# A fitted model's guesses for materials that may not exist (not first-principles results)

We ran ML-r²SCAN+rVV10 on amorphous Sn73Sb27 oxide (remark: a learned potential made the glass) and found that its Young's modulus is 117 GPa.
When a-HfSiO4 with a V3Pt overlayer is calculated with ML-r2SCAN meta-GGA (remark: a learned potential made the glass), the unrelaxed work of separation is 1.9 J/m².